formula  symmetry  system  theory  result
CaLaMgSbO6  Pc  at a temperature of 300 K  ML-r²SCAN  isotopically pure lattice thermal conductivity 4.2 W/(m K)
Mg3Bi2Se6  R3  -  ML-r²SCAN  mean lattice thermal conductivity with one isotope of each element at 300 K by the Boltzmann equation in r2SCAN 1.04 W/(m K)
ordered SiSe1.5S0.5  C2  at a temperature of 300 K  ML-r2SCAN+rVV10  isotopically pure lattice thermal conductivity 7.4 W/(m K)
Ca8Sn7GeTe7SeS48  R3c  -  ML-r²SCAN  mean lattice thermal conductivity with one isotope of each element at 300 K by the Boltzmann equation in r2SCAN 0.82 W/(m K)
Ag2SiO3  C2/c  -  ML-r²SCAN  mean lattice thermal conductivity with one isotope of each element at 300 K by the Boltzmann equation in r2SCAN 1.46 W/(m K)
KMo(PO4)2  C2/m  at a temperature of 300 K  ML-r2SCAN+U  isotopically pure lattice thermal conductivity 1.78 W/(m K)
ZnSiO3  I-4m2  -  ML-r²SCAN  mean lattice thermal conductivity with one isotope of each element at 300 K by the Boltzmann equation in r2SCAN 9.1 W/(m K)
TlAg2SbS4  C222_1  -  ML-r²SCAN  mean lattice thermal conductivity with one isotope of each element at 300 K by the Boltzmann equation in r2SCAN 0.34 W/(m K)
RbLiIn2Te4  P2  -  ML-r2SCAN+rVV10  mean lattice thermal conductivity with one isotope of each element at 300 K by the Boltzmann equation in r2SCAN 0.87 W/(m K)
FeSn(PO4)2  P2_1/m  at a temperature of 300 K  ML-r2SCAN+U  isotopically pure lattice thermal conductivity 5.7 W/(m K)
Mg3CuBi8O16  C2/m  at a temperature of 300 K  ML-r²SCAN  isotopically pure lattice thermal conductivity 2.38 W/(m K)
BiIrO  P2_13  at a temperature of 300 K  ML-r²SCAN  isotopically pure lattice thermal conductivity 11.9 W/(m K)
CdH2Se2O8  P2_1/c  at a temperature of 300 K  ML-r²SCAN  isotopically pure lattice thermal conductivity 0.97 W/(m K)
BaZn2PtTe2O9  C2  at a temperature of 300 K  ML-r2SCAN+U  isotopically pure lattice thermal conductivity 1.80 W/(m K)
Y3Ag3Ge2S10  P4_2/ncm  at a temperature of 300 K  ML-r²SCAN  isotopically pure lattice thermal conductivity 0.67 W/(m K)
Mg2Mn2Bi2Pt2O13  Cm  at a temperature of 300 K  ML-r²SCAN  isotopically pure lattice thermal conductivity 4.3 W/(m K)
CsAuIn2S4  P-3m1  at a temperature of 300 K  ML-r2SCAN+rVV10  isotopically pure lattice thermal conductivity 2.87 W/(m K)
Na2ZrAs2S6  P-3  at a temperature of 300 K  ML-r2SCAN+rVV10  isotopically pure lattice thermal conductivity 1.17 W/(m K)
Mg3MnTe4  Pmn21  at 300 K  ML-r2SCAN+rVV10  isotopically pure lattice thermal conductivity 9.0 W/(m K)
LiBaAgSiS4  I-4  -  ML-r2SCAN+rVV10  mean lattice thermal conductivity with one isotope of each element at 300 K by the Boltzmann equation in r2SCAN 1.54 W/(m K)
As2(RuO4)3  R-3  at a temperature of 300 K  ML-r2SCAN+U  isotopically pure lattice thermal conductivity 6.0 W/(m K)
Li2BaSiSe4  P63  -  ML-r²SCAN  mean lattice thermal conductivity with one isotope of each element at 300 K by the Boltzmann equation in r2SCAN 1.26 W/(m K)
β-ZnMoO4  -  at a temperature of 300 K  ML-r²SCAN  isotopically pure lattice thermal conductivity 3.6 W/(m K)
Mg4ZrSi3W4O24  C2/c  temperature: 300  ML-r²SCAN  mean lattice thermal conductivity with one isotope of each element at 300 K by the Boltzmann equation in r2SCAN 3.4 W/(m K)